The numbers that follow are not calculations or measurements: all are machine-learned estimates of what the specified method would give. Some random noise has been added.

Property: segregation energy (energy change on moving the dopant from inside the semiconductor to its most stable interface site); system: an interface between V (bcc) and SiGe(001) containing interstitial iron (remark: an idealized interface); ML-r2SCAN meta-GGA value: -2.5 eV.
In this work, the energy of segregation (dopant at the optimal interface site minus dopant in the semiconductor) for interstitial chromium at the interface between Ag3Sn and Ge(001) (remark: an idealized interface) at the ML-r2SCAN meta-GGA level is -1.3 eV.
Question: For an interstitial zirconium atom at the buried interface of ScGa2 (relaxed from COD 1523235)-covered SiGe(001) (remark: an idealized interface), what is the segregation energy per dopant atom in ML-r2SCAN meta-GGA? Answer: -2.4 eV.
Turning to the gold interstitial at the interface between Yb3Ge5 and SiGe(001) (remark: an idealized interface), the ML-r2SCAN meta-GGA solute segregation energy (energy with the dopant at its preferred interface site less that with it in the semiconductor) amounts to -3.3 eV.
If ML-r2SCAN meta-GGA is used for a single fluorine interstitial at the boundary between SiGe(110) and a film of GdSi (FeB type) (remark: an idealized interface), the resulting dopant segregation energy (best interface site relative to the semiconductor interior, negative if the interface is preferred) is -3.6 eV.
Applied to nitrogen at an interstitial site at the buried interface of Be (hcp)-covered Ge(111) (remark: an idealized interface), ML-r2SCAN meta-GGA gives the minimum segregation energy (interface minus semiconductor interior, at the most favourable site) as about -2.2 eV.
The ML-r2SCAN meta-GGA number for the segregation energy (energy change on moving the dopant from inside the semiconductor to its most stable interface site) of one silver atom in an interstitial position placed at the PdGe-on-Si(001) interface (remark: an idealized interface) is about -1.9 eV.
ML-r2SCAN meta-GGA puts the segregation energy (best interface site versus semiconductor bulk, negative values favour pile-up) for an interface between Ti3Sb (relaxed from COD 1531827) and Si(001) containing an extra palladium atom between lattice sites (remark: an idealized interface) at -1.76 eV.
Within ML-r2SCAN meta-GGA, the interfacial segregation energy (energy at the preferred interface site, taking the semiconductor interior as zero) for one manganese atom in an interstitial position at the Si(001) face beneath a layer of a-TaYO4 (remark: an idealized interface; a learned potential made the glass) comes to 0.02 eV.
The ML-r2SCAN meta-GGA functional places the segregation energy for a single molybdenum interstitial at an interface site in the Pd (fcc)/SiGe(110) stack (remark: an idealized interface) at -2.63 eV.
Checked the ML-r2SCAN meta-GGA segregation energy (best interface site versus semiconductor bulk, negative values favour pile-up) for the Mo3Si/SiGe(110) heterointerface hosting an extra zirconium atom between lattice sites (remark: an idealized interface) and got about -3.19 eV.
